Crystal, Space group, Method, Estimated electronic band gap Eg with SOC included [eV]
In₄SeS₂, "Cmcm, #63", ML-r²SCAN+rVV10, 0.06
Li20AlPt3Au24, P2/m, ML-DFT-r2SCAN, 0.00